Output of a DFT surrogate for possibly hypothetical materials (not calculations).

Mg3CrTi2O9 (P21) | ML-r2SCAN+U | gap to the next-higher conduction band in the same spin channel: 0.05 eV
N16Rb12Cl2O2S (P-1) | ML-r2SCAN+rVV10 shifted to the HSE06 gap | absorption threshold for vertical transitions at α = 1 μm⁻¹: 3.13 eV